ML-r²SCAN with HSE06 band edges gives Pt-site Tb in BaPtO₃ [Pbca, orthorhombic] (remark: further charges may be stable; 4f levels left out) a (0/−1) acceptor level above the valence band of 0.89 eV.
ML-r²SCAN with HSE06 band edges gives Ni on Zn's site in Zn2SiO4 [I-42d] (remark: further charges may be stable) a (0/−1) acceptor level above the valence band of 4.49 eV.